Machine-learning estimates, not calculations

* monoclinic HfO2, P on Hf's site next to interstitial Be: ML-estimated HSE06 E_B (neutral) 2.53 eV
* α-quartz SiO2 (P3221), complex of Li in place of one Si atom and a missing O atom: surrogate HSE06 E_B (neutral) 4.93 eV
* 4H-SiC, Cl atom occupying a C site next to a Co_i interstitial: surrogate HSE06 fixed-charge binding energy for Cl_C(+3) + Co_i(+1) → Cl_C–Co_i(+4) -1.57 eV
* θ-Al2O3, F_O substitution beside chlorine replacing an oxygen atom: ML-HSE06 fixed-charge binding energy (q = +2) -0.28 eV